Machine-learning estimates (not calculations):

CaCo₃V₄O₁₂ (space group #1), vanadium vacancy (v_{V}) diffusion, ion charge: 1, path: the easiest
functional: ML-HSE06 on a learned potential's paths
migration barrier: 2.11 eV